These calculated values have been blurred a little, so none is exact

| Crystal | Case | Functional | Binding energy (positive if they attract) (Fermi level at mid-gap) [eV] |
|---|---|---|---|
| m-HfO2 | nearest-neighbour configuration of W on the Hf sublattice and a single Ca atom replacing Hf | approximate HSE06 | 1.28 |